Estimates for ideal, clean interfaces

* film of cubic germanium telluride (111) on trigonal CaMg₂As₂(0001): ML-r²SCAN+rVV10 ideal work of separation 0.74 J m⁻²
* Fm-3m Ca(111) on P-3m1 Nd2O2Se(0001): ML-r²SCAN+rVV10 (remark: this method failed a lab check: work of separation) ideal work of separation 1.51 J m⁻²
* Cmcm Hf3AlN(021) on P6/mmm SrPd5(10-10): ML-r²SCAN+rVV10 ideal work of separation 4.94 J m⁻²
* film of trigonal CaCd₂P₂(101̄1) on rhombohedral RbTmO₂(101̄4): ML-r²SCAN+rVV10 ideal work of separation 0.65 J m⁻²